# Learned estimates of DFT results for materials that may not exist (not calculations)

Ir8Fe3Ge [#57] was studied in ML-r²SCAN, where its plasma frequency equals 2.61 eV.
Within ML-r²SCAN, Ga2Rh3Sc2 [#12] is found to have a plasma frequency of 3.78 eV.
Within ML-r²SCAN, InPd9Ba2 [#65] is found to have a plasma frequency of 2.96 eV.
Zr5Si8Ag2Bi5 [#187] was studied in ML-r²SCAN, where its plasma frequency equals 3.40 eV.
Hf3SbTe4P [#15] was studied in ML-r2SCAN+rVV10, where its plasma frequency equals 2.41 eV.
GaZn2SrSi [#107] was studied in ML-r²SCAN, where its plasma frequency equals 4.89 eV.
Within ML-r²SCAN, Ag3Rh3S8 [P2/m] is found to have a plasma frequency of 1.83 eV.
Within ML-r²SCAN, VNiMg6 [#166] is found to have a plasma frequency of 3.38 eV.